Machine-learning estimates, not calculations

crystal & symmetry & system & method & remark & result \\
\hline
θ-Al2O3 & - & S_O substitution paired with Te replacing an O atom & ML-estimated HSE06 & shallow levels aren't counted & (+2/+1) level measured from the valence band maximum 1.96 eV \\
β-Ga2O3 & C2/m & La on Ga's site next to interstitial vanadium (V, which isn't a vacancy) & ML-DFT-HSE06 & shallow levels aren't counted & (+/0) level relative to the valence band maximum 3.92 eV \\
hexagonal La2O3 & - & Se_O-K_i pair & estimated HSE06 & shallow levels aren't counted & position of the +5/+3 level above the VBM 0.85 eV \\
monoclinic HfO2 & P21/c & one O atom in an interstitial position immediately neighbouring Ba at a site normally held by Hf & ML-HSE06 & shallow levels aren't counted & ε(+1/0) − E_V 0.84 eV \\
HfZrO4 & Pc & Ag on Zr's site next to interstitial Li, an ordered alloy & estimated HSE06 & - & reaction energy gain for Ag_Zr(-3) + Li_i(+1) → Ag_Zr–Li_i(-2) 1.19 eV \\
4H-SiC & P63mc & Be-on-Si substitution next to substitutional Au on the C site & ML-predicted HSE06 & shallow levels aren't counted & +1/0 level, VBM-referenced 0.64 eV \\
wurtzite GaN & - & nearest-neighbor pair of a fluorine atom at an interstitial site and tin replacing a gallium atom & estimated HSE06 & - & binding energy (positive if they attract) (between neutral defects) 3.14 eV \\
InGaZnO4 & P2/m & Mg on Zn's site next to Mn on Zn's site, an ordered alloy & ML-HSE06 & - & binding energy for Mg_Zn(0) + Mn_Zn(+2) → Mg_Zn–Mn_Zn(+2) 0.04 eV \\
wurtzite BeO & P63mc & complex of cadmium in place of one beryllium atom and zirconium in place of one beryllium atom & ML-estimated HSE06 & - & binding energy (positive if they attract) (Cd_Be(0) + Zr_Be(+1) → Cd_Be–Zr_Be(+1)) 0.38 eV \\
ZrO2 & P21/c & W atom at an interstitial site with charge +4, monoclinic & ML-estimated HSE06 & - & migration barrier 2.51 eV \\
rutile SnO2 & P42/mnm & Ca in place of one Sn atom next to substitutional N on the O sublattice & ML-HSE06 & - & fixed-charge binding energy (q = -2) -0.14 eV \\
rutile GeO2 & P42/mnm & nearest-neighbor pair of a K_i interstitial and C replacing an O atom & ML-predicted HSE06 & shallow levels aren't counted & thermodynamic +5/+3 level above the valence band 1.04 eV \\
wurtzite AlN & - & nearest-neighbor pair of a Fe atom at an interstitial site and I replacing a N atom & ML-predicted HSE06 & - & neutral binding energy 0.53 eV \\
rhombohedral LaAlO3 & - & silicon replacing an aluminum atom paired with zinc replacing a lanthanum atom & surrogate HSE06 & shallow levels aren't counted & +2/+1 level, VBM-referenced 0.27 eV \\
bulk 2H-WSe2 & - & tin in place of one tungsten atom beside a calcium atom occupying a tungsten site & surrogate HSE06 & shallow levels aren't counted & ε(-2/-3) − E_V 1.4 eV \\
cubic BAs & F-43m & O occupying one As site adjacent to an extra Cl atom between lattice sites & surrogate HSE06 & - & binding energy (positive if they attract) (between neutral defects) 2.24 eV \\
2H-WS2 & P63/mmc & nearest-neighbour pair of Sb on the W sublattice and the Nb-on-W substitution & ML-predicted HSE06 & - & fixed-charge binding energy (q = -1) -0.26 eV \\
silicon & - & N on Si's site next to Ti on Si's site & ML-estimated HSE06 & shallow levels aren't counted & position of the +1/0 level above the VBM 0.43 eV \\
germanium & - & Ge-site Ag with an adjacent Ge vacancy in charge state +1 & ML-r2SCAN & - & energy barrier for diffusion (excluding formation) 0.98 eV \\
In0.5Ga0.5As, with In and Ga in alternate (001) planes (the real alloy is mostly random) & - & Li_i interstitial beside W replacing a Ga atom & ML-HSE06 & shallow levels aren't counted & transition level above valence band (+2/0) 0.58 eV \\
zinc-blende InP & F-43m & 1NN complex of P on the In sublattice with the Nb_In substitutional defect & ML-HSE06 & shallow levels aren't counted & thermodynamic charge transition level (+1/0) from the valence band 1.07 eV \\
diamond & - & substitutional Sn on the C site in the first coordination shell of substitutional Ag on the C site & ML-estimated HSE06 & shallow levels aren't counted & thermodynamic 0/-1 level above the valence band 1.81 eV \\
cubic Y2O3 & Ia-3 & nearest-neighbour configuration of Cu at an interstitial site and La substituting for Y & estimated HSE06 & shallow levels aren't counted & thermodynamic +2/+1 level above the valence band 2.11 eV \\
hafnon, HfSiO4 & - & P on O's site next to Zn on Hf's site & ML-estimated HSE06 & - & binding energy (positive if they attract) (between neutral defects) 5.23 eV \\